Learned estimates of DFT results for known or invented materials

Calculations on the Zr(0001)–1L MoS2 interface with ML-r2SCAN+rVV10 with HSE06 band edges (remark: this method failed a lab check) yield an n-type Schottky barrier height of 0.8 eV.
Calculations on the Zn(0001)–1L α-In2Se3 (octahedral In down) interface with ML-r2SCAN+rVV10 with HSE06 band edges (remark: this method failed a lab check) yield an n-type Schottky barrier height of -0.5 eV.